Within ML-r2SCAN, BaSrCaZr2O7 [I4/mmm] is found to have a formation energy of -3.47 eV atom⁻¹.
Within ML-r2SCAN+rVV10, a dilute Rh dopant in Pd [C2/m] is found to have a heat of solution with respect to the pure elemental solute of 0.26 eV.
Within ML-r2SCAN+U+rVV10, LiVH4 [P-1] is found to have a m_e* of 2.04 m0.
Within ML-r2SCAN+rVV10 with HSE06 band edges, an InTe(111) contact on c-BN(110) (remark: this method failed a lab check) is found to have an E_c − E_F at the interface of 2.13 eV.
Within ML-r2SCAN+rVV10, MoSi2(110) deposited on Ru(10-10), lattice match 4 (remark: this method failed a lab check) is found to have a separation work of 5.11 J/m2.
Zr2Sb2O7 [R3] was studied in ML-r2SCAN, where its predicted E_gap equals 3.34 eV.
a Ta(110) contact on InSb(100) was studied in ML-r2SCAN+rVV10 with HSE06 band edges (remark: this method failed a lab check), where its E_c − E_F at the interface equals -0.01 eV.
Within ML-r2SCAN, Sr2MgNb [Cmmm] is found to have a rigidity modulus of 13.3 GPa.
Mo3W2(100) [P42/mnm] was studied in ML-RPBE, where its Cl adsorption energy (RPBE) equals -1.94 eV.
Within ML-r2SCAN+rVV10, the Ni(111)/single-layer α-In2Se3 (octahedral In down) junction is found to have a rigid work of separation of 1.91 J/m2.
Within ML-r2SCAN+rVV10 with HSE06 band edges, a TaB(001) contact on MgSc2S4(110) (remark: this method failed a lab check) is found to have an E_c − E_F at the interface of 0.29 eV.
SnHg2Cl6 [P42/mnm] was studied in ML-HSE06, where its predicted E_gap equals 2.04 eV.
Within ML-r2SCAN, a dilute Cr dopant in face-centered cubic Rh is found to have a heat of solution with respect to the pure elemental solute of -0.57 eV.
Within ML-r2SCAN, amorphous Bi72W28 oxide (remark: a learned potential made the glass) is found to have a static k value of 23.2.
Within ML-r2SCAN, Os3Ni/a-Al2O3 (remark: a learned potential made the glass; this method failed a lab check) is found to have an effective work function of 4.56 eV.
Ta3Ni4WTe4 [P2/m] was studied in ML-r2SCAN, where its rigidity modulus equals 24.6 GPa.
TmNi4In [Cmmm] was studied in ML-r2SCAN, where its rigidity modulus equals 64 GPa.
Within ML-r2SCAN, ScRh3 on AlN(000-1) is found to have an interfacial energy of 1.46 J/m2.
MnC2O4 [P21/c] was studied in ML-r2SCAN, where its high-frequency relative permittivity equals 3.08.
Within ML-HSE06, the (101) surface of HgAgSF [P4/nmm] (from the bulk band edges) is found to have a valence band maximum below the vacuum level of 6.32 eV.
Interstitial H (H(i)) in MgZn7S8 [Cm] was studied in ML-r2SCAN with HSE06 band edges (remark: further charges may be stable), where its E(+/0) - E_VBM equals 2.22 eV.
Within ML-r2SCAN+D4, Si3C2S2 [P42/nmc] is found to have an isotropic average of the lattice thermal conductivity tensor at room temperature without isotopic disorder (phonon Boltzmann equation, r2SCAN meta-GGA) of 126 W/m·K.
Within ML-r2SCAN+rVV10 with HSE06 band edges, P-3m1 PtSe2(0001) on P42/mnm MgSb2O6(101) (remark: this method failed a lab check) is found to have an E_c − E_F at the interface of 0.45 eV.
O incorporated on the F sublattice (O(F)) in Ba2Mg3F10 [C2/m] (in the growth that favours it most) was studied in ML-r2SCAN with HSE06 band edges (remark: further charges may be stable), where its formation energy with the Fermi level at midgap equals 1.38 eV.